Machine-learning estimates, not calculations

diamond cubic Si, complex formed by a Ba substitutional and a Bi substitutional by surrogate HSE06 (remark: shallow levels aren't counted) => (+/2+) charge transition level below the CBM 1.07 eV
monoclinic HfO2, complex formed by a substitutional C impurity at the Hf site and the F interstitial by surrogate HSE06 (remark: shallow levels aren't counted) => (3-/-) charge transition level below the CBM 1.21 eV
low quartz (SiO2), complex formed by a substitutional Mg impurity at the Si site and a substitutional Sb impurity at the Si site by ML-predicted HSE06 (remark: shallow levels aren't counted) => (3-/-) charge transition level below the CBM 1.25 eV
2H-MoS2, complex formed by a substitutional La impurity at the Mo site and a substitutional Ti impurity at the Mo site by estimated HSE06 (remark: shallow levels aren't counted) => (3-/2-) charge transition level below the CBM 0.1 eV